# Surrogate-model predictions (not simulated directly)

When the 6H-SiC(0001)/Hf3Rh5 interface is calculated with ML-r2SCAN with HSE06 band edges (remark: this method failed a lab check), the n-type SBH is 1.18 eV.
When the GaSb(100)/HfRh3 interface is calculated with ML-r2SCAN with HSE06 band edges (remark: this method failed a lab check), the n-type SBH is 0.45 eV.